Task: estimate the ML-r2SCAN meta-GGA result for Re-doped Cu at 450 K.
Answer: Gibbs energy of GB segregation -0.3 eV

Task: estimate the ML-r2SCAN meta-GGA result for Be-doped Au at 450 K.
Answer: Gibbs energy of GB segregation -0.5 eV

Q: What does ML-r2SCAN meta-GGA give for Cr-doped Pt at 650 K?
A: The Gibbs energy of GB segregation is 0.1 eV.

Q: What does ML-r2SCAN meta-GGA give for Re-doped Cu at 700 K?
A: The Gibbs energy of GB segregation is -0.3 eV.

Q: What does ML-r2SCAN meta-GGA give for La-doped Ni at 650 K?
A: The Gibbs energy of GB segregation is -2.2 eV.

Q: What does ML-r2SCAN meta-GGA give for Co-doped Mo at 600 K?
A: The Gibbs energy of GB segregation is -1.1 eV.

Q: What does ML-r2SCAN meta-GGA give for Rh in Ta at 600 K?
A: The Gibbs energy of GB segregation is -0.6 eV.

Q: What does ML-r2SCAN meta-GGA give for Al in Pt at 500 K?
A: The Gibbs energy of GB segregation is 0.0 eV.

Task: estimate the ML-r2SCAN meta-GGA result for Fe-doped Al at 800 K.
Answer: Gibbs energy of GB segregation -0.3 eV

Task: estimate the ML-r2SCAN meta-GGA result for In-doped Ag at 400 K.
Answer: Gibbs energy of GB segregation -0.1 eV

Task: estimate the ML-r2SCAN meta-GGA result for V in Al at 450 K.
Answer: Gibbs energy of GB segregation -0.2 eV

Task: estimate the ML-r2SCAN meta-GGA result for Co-doped Pt at 750 K.
Answer: Gibbs energy of GB segregation 0.0 eV

Task: estimate the ML-r2SCAN meta-GGA result for N-doped Al at 800 K.
Answer: Gibbs energy of GB segregation -0.3 eV

Q: What does ML-r2SCAN meta-GGA give for Se-doped Ru at 750 K?
A: The Gibbs energy of GB segregation is -1.2 eV.

Task: estimate the ML-r2SCAN meta-GGA result for Zn in Ta at 600 K.
Answer: Gibbs energy of GB segregation -0.8 eV

Q: What does ML-r2SCAN meta-GGA give for Sc dissolved in Co (hcp) at 600 K?
A: The Gibbs energy of GB segregation is -0.7 eV.

Task: estimate the ML-r2SCAN meta-GGA result for B-doped Al at 450 K.
Answer: Gibbs energy of GB segregation -0.9 eV

Q: What does ML-r2SCAN meta-GGA give for P-doped Cu at 900 K?
A: The Gibbs energy of GB segregation is -0.8 eV.

Q: What does ML-r2SCAN meta-GGA give for N-doped Mo at 500 K?
A: The Gibbs energy of GB segregation is -2.2 eV.

Task: estimate the ML-r2SCAN meta-GGA result for Br-doped Ag at 600 K.
Answer: Gibbs energy of GB segregation -0.5 eV

Task: estimate the ML-r2SCAN meta-GGA result for Cl-doped Mo at 550 K.
Answer: Gibbs energy of GB segregation -2.3 eV

Task: estimate the ML-r2SCAN meta-GGA result for S-doped Ni at 800 K.
Answer: Gibbs energy of GB segregation -1.2 eV

Q: What does ML-r2SCAN meta-GGA give for H-doped Co at 800 K?
A: The Gibbs energy of GB segregation is -0.2 eV.

Task: estimate the ML-r2SCAN meta-GGA result for Bi dissolved in Co (hcp) at 500 K.
Answer: Gibbs energy of GB segregation -1.0 eV